{"compound": "Ga", "space_group": "Fm-3m", "system": "dilute Au solute", "method": "ML-DFT (r2SCAN)", "heat of solution ΔH_sol from the pure element [eV]": -0.05}
{"compound": "Ce2V4O9F3", "space_group": "P-1", "system": "at 300 K", "method": "ML-r²SCAN+U", "phonon thermal conductivity of the isotopically pure crystal [W/m·K]": 4.5}
{"compound": "Al3Ga3Te6P2", "space_group": "Pmn21", "method": "ML-GW (G0W0 from r²SCAN)", "predicted bandgap energy [eV]": 1.59}
{"compound": "ZnS0.1875Se0.75Te0.0625–InxAl1−xP (x = 0.5625) heterointerface, (001) orientation, at the in-plane lattice constant of GaAs", "method": "ML-HSE06 with spin–orbit coupling", "remark": "this method failed a lab check", "CBO (second layer relative to the first layer) [eV]": 0.15}
{"compound": "AgMg2InSe4", "space_group": "Cm", "system": "Al on Mg's site, in the growth that favours it most", "method": "ML-r²SCAN+rVV10 with HSE06 band edges", "remark": "further charges may be stable", "E_form (EF at midgap) [eV]": 0.15}
{"compound": "InP covered by a-Mg0.6Hf0.4O1.4", "method": "ML-r²SCAN with hybrid band edges, after melting in r²SCAN", "remark": "this method failed a lab check", "electron injection barrier [eV]": 2.55}
{"compound": "SrMgMnV8CoO24", "space_group": "C2/m", "system": "(100)-oriented surface", "method": "ML-r²SCAN+U+rVV10", "ionization energy [eV]": 6.50}
{"compound": "HfOs–diamond(110) interface", "method": "ML-r²SCAN with HSE06 band edges", "remark": "this method failed a lab check", "n-type Schottky barrier [eV]": 4.36}
{"compound": "Al4Ga2Si6Ag6Au19", "space_group": "I4/mmm", "method": "ML-DFT (r2SCAN)", "plasma energy [eV]": 4.89}
{"compound": "a-Ca–Si–O–N (25.4 at.% Ca, 20.7 at.% Si, 28 at.% O and 25.9 at.% N)", "method": "ML-r²SCAN+rVV10", "remark": "a learned potential made the glass", "volumetric mass density [g/cm^3]": 2.95}
{"compound": "Ca8SnN2", "space_group": "Immm", "system": "neutral N vacancy, N-rich", "method": "ML-DFT (r2SCAN)", "defect formation enthalpy ΔHf [eV]": 3.15}
{"compound": "La4CrCo7As12", "space_group": "P1", "method": "ML-r²SCAN+rVV10", "ΔHf [eV/atom]": -0.72}
{"compound": "cubic CdS(110)/orthorhombic Bi2S3(100)", "method": "ML-r²SCAN+rVV10", "remark": "this method failed a lab check", "work of separation per unit area [J m⁻²]": 0.38}
{"compound": "a-Sr–Ge–O–N (42.1 at.% Sr, 5.7 at.% Ge, 49.6 at.% O and 2.6 at.% N)", "method": "ML-r²SCAN with HSE06's shift", "remark": "a learned potential made the glass; this method failed a lab check", "predicted band gap energy by the Tauc method [eV]": 3.28}
{"compound": "Ir(111) on YB2(10−11) (aluminium diboride structure)", "method": "ML-r²SCAN+rVV10", "remark": "this method failed a lab check", "interface separation energy [J m⁻²]": 3.99}
{"compound": "largely disordered AgCd on amorphous ZrO2", "method": "ML-DFT (r2SCAN)", "remark": "a learned potential made the glass", "unrelaxed work of adhesion [J m⁻²]": 0.61}
{"compound": "GaGeAs", "space_group": "P3m1", "method": "ML-r²SCAN+rVV10", "electron band mass [m₀]": 0.090}
{"compound": "CoV2F9", "space_group": "C2", "method": "ML-hybrid DFT (HSE06)", "predicted bandgap energy [eV]": 2.22}
{"compound": "Co3Ru3InAl4Sn", "space_group": "P4mm", "method": "ML-DFT (r2SCAN)", "G [GPa]": 102}
{"compound": "Ge8Se7S", "space_group": "P-1", "system": "Pm on Ge's site", "method": "ML-hybrid DFT (HSE06)", "remark": "further charges may be stable; 4f levels left out", "(+/0) CTL above the VBM [eV]": 1.43}
{"compound": "Mg3MoSe5", "space_group": "P63/mmc", "method": "ML-r²SCAN+rVV10", "ΔHf [eV/atom]": -1.04}
{"compound": "C12H8P2O4S2", "space_group": "C2/c", "method": "ML-r²SCAN+rVV10", "electron band mass [m₀]": 4.0}
{"compound": "HgxMg1−xSe (x = 0.625)–ZnTe heterointerface, (001) orientation, at the in-plane lattice constant of GaSb", "method": "ML-HSE06 with spin–orbit coupling", "remark": "this method failed a lab check", "VBO (first layer relative to the second layer) [eV]": -0.60}
{"compound": "Au(111) on Bi2O3(−101) (bismite structure)", "method": "ML-r²SCAN+rVV10 with HSE06 band edges", "n-type Schottky barrier [eV]": 2.07}
{"compound": "CdBi2Nb2O9", "space_group": "Cmc21", "method": "ML-DFT (r2SCAN)", "ε(0)": 75}
{"compound": "YFeWO6", "space_group": "Pna21", "method": "ML-r²SCAN+U", "ΔHf [eV/atom]": -2.64}
{"compound": "Ga4GeS7", "space_group": "Pc", "system": "S vacancy, in the growth that favours it most", "method": "ML-r²SCAN with HSE06 band edges", "remark": "further charges may be stable", "E_form (EF at midgap) [eV]": 1.20}
{"compound": "Hf9Zn7Si7B", "space_group": "Pnma", "method": "ML-DFT (r2SCAN)", "bulk modulus K [GPa]": 140}
{"compound": "amorphous Sb84Y16 oxynitride with 22% N", "method": "ML-DFT (r2SCAN)", "remark": "a learned potential made the glass", "predicted electronic gap counting tail states [eV]": 2.23}
{"compound": "CdGeAs2", "space_group": "I-42d", "system": "As-site C (CAs)", "method": "ML-hybrid DFT (HSE06)", "remark": "further charges may be stable", "(0/−) CTL above the VBM [eV]": 0.02}
{"compound": "N solute in Al at 850 K", "method": "ML-DFT (r2SCAN)", "ΔG_seg (bulk → GB) [eV]": -0.32}
{"compound": "KLiSnTe2", "space_group": "Pnma", "system": "(120)-oriented surface", "method": "ML-r²SCAN+rVV10", "γ_surf [J m⁻²]": 0.31}